Output of a DFT surrogate for possibly hypothetical materials (not simulated directly).

ML-DFT-r2SCAN run on ullmannite-type PdSbSe, neutral missing palladium atom (VPd), in the palladium-rich limit finished: formation enthalpy = 1.59 eV
ML-DFT-r2SCAN run on LiBO2 in Cc, neutral missing oxygen atom (VO), in the oxygen-rich limit finished: formation enthalpy = 6.81 eV
ML-DFT-r2SCAN run on RbSc2F7 in Cmmm, neutral missing rubidium atom (VRb), in the rubidium-rich limit finished: formation enthalpy = 7.79 eV
ML-DFT-r2SCAN run on Mg5Fe3 in I4/mcm, neutral Mg vacancy, Mg-rich finished: formation enthalpy = 0.94 eV
ML-DFT-r2SCAN run on Pd3Mg5 in I4/m, neutral missing palladium atom (VPd), in the palladium-rich limit finished: formation enthalpy = 1.87 eV
ML-r2SCAN+rVV10 run on Cd2SeO in P3m1, neutral Se vacancy, Se-rich finished: formation enthalpy = 1.67 eV
ML-DFT-r2SCAN run on ScTaC2 in Pnma, neutral missing carbon atom (VC), in the carbon-rich limit finished: formation enthalpy = 0.71 eV
ML-DFT-r2SCAN run on SiO2 in Cc, neutral missing oxygen atom (VO), in the oxygen-rich limit finished: formation enthalpy = 5.33 eV
ML-r2SCAN+U run on Ni2FeTi3(PO4)6 in R3, neutral O vacancy, O-rich finished: formation enthalpy = 4.50 eV
ML-r2SCAN+rVV10 run on Mg2GeTe2Se2 in C2, neutral Se vacancy, Se-rich finished: formation enthalpy = 2.31 eV
ML-r2SCAN+U run on Na2Li2Ta5O10 in R-3, neutral O vacancy, O-rich finished: formation enthalpy = 5.89 eV
ML-DFT-r2SCAN run on TiRhSn in P-62m, neutral missing titanium atom (VTi), in the titanium-rich limit finished: formation enthalpy = 1.86 eV
ML-DFT-r2SCAN run on La2Ni3Ag13P3 in Pnma, neutral missing silver atom (VAg), in the silver-rich limit finished: formation enthalpy = 0.45 eV
ML-DFT-r2SCAN run on CaPdGe in Pnma, neutral Ca vacancy, Ca-rich finished: formation enthalpy = 2.92 eV
ML-r2SCAN+rVV10 run on La6PTe3S2 in C2/m, neutral missing lanthanum atom (VLa), in the lanthanum-rich limit finished: formation enthalpy = 2.60 eV
ML-DFT-r2SCAN run on InSmO3 in Pnma, neutral missing oxygen atom (VO), in the oxygen-rich limit finished: formation enthalpy = 4.86 eV
ML-r2SCAN+rVV10 run on Pb2HfO6 in Pbcn, neutral missing oxygen atom (VO), in the oxygen-rich limit finished: formation enthalpy = 2.00 eV
ML-DFT-r2SCAN run on ErHfC2 in P63/mmc, neutral C vacancy, C-rich finished: formation enthalpy = 0.17 eV
ML-DFT-r2SCAN run on Al4Ge3 in C2221, neutral Al vacancy, Al-rich finished: formation enthalpy = 1.32 eV
ML-DFT-r2SCAN run on TiPd5Au2 in P4/mmm, neutral Pd vacancy, Pd-rich finished: formation enthalpy = 1.25 eV
ML-r2SCAN+rVV10 run on La3InS6 in Cmc2_1, neutral missing sulfur atom (VS), in the sulfur-rich limit finished: formation enthalpy = 2.55 eV
ML-DFT-r2SCAN run on Li2PbMgS4 in I-42m, neutral missing sulfur atom (VS), in the sulfur-rich limit finished: formation enthalpy = 1.29 eV
ML-DFT-r2SCAN run on MgPdSn in F-43m, neutral missing tin atom (VSn), in the tin-rich limit finished: formation enthalpy = 2.09 eV
ML-DFT-r2SCAN run on Ni3CuFe4 in Im-3m, neutral missing copper atom (VCu), in the copper-rich limit finished: formation enthalpy = 1.32 eV
ML-DFT-r2SCAN run on VCu in Pmma, neutral Cu vacancy, Cu-rich finished: formation enthalpy = 1.62 eV
ML-DFT-r2SCAN run on Tc6CoRu3 in P21/m, neutral Co vacancy, Co-rich finished: formation enthalpy = 2.18 eV
ML-HSE06+D3 run on InKSe3 in P-31m, neutral missing selenium atom (VSe), in the selenium-rich limit finished: formation enthalpy = 0.71 eV
ML-DFT-r2SCAN run on WP2O7 in P1, neutral O vacancy, O-rich finished: formation enthalpy = 3.94 eV
ML-DFT-r2SCAN run on ErAsSe in Pnma, neutral missing selenium atom (VSe), in the selenium-rich limit finished: formation enthalpy = 3.55 eV
ML-DFT-r2SCAN run on RbBa2N3 in P-3m1, neutral missing nitrogen atom (VN), in the nitrogen-rich limit finished: formation enthalpy = 0.81 eV
ML-DFT-r2SCAN run on CdGaO(BO3) in Ccc2, neutral missing cadmium atom (VCd), in the cadmium-rich limit finished: formation enthalpy = 6.44 eV
ML-DFT-r2SCAN run on ScZrGe4 in Pmmn, neutral missing germanium atom (VGe), in the germanium-rich limit finished: formation enthalpy = 1.02 eV